Surrogate-model predictions

With ML-predicted HSE06, we obtain for a single Mn interstitial and the As_Ga substitutional defect side by side in ZB GaAs a binding energy (positive if they attract) (As_Ga(+1) + Mn_i(+1) → As_Ga–Mn_i(+2)) of 0.36 eV. Calculations on substitutional Ge on the Zr site directly beside a single Sn atom replacing Zr in monoclinic ZrO2 (P21/c) with surrogate HSE06 yield a binding energy with pair and constituents neutral of 0.22 eV. With estimated HSE06, we obtain for substitutional Li on the Ga site and Ta at a site normally held by In side by side in crystalline InGaZnO4, with Ga and Zn ordered in rows a charge-conserving binding energy for Li_Ga(0) + Ta_In(+2) → Li_Ga–Ta_In(+2) of 0.29 eV. With ML-HSE06, we obtain for the Se_O-Na_i complex in HfO2 (Pca21) a fixed-charge binding energy (q = +7) of -0.85 eV.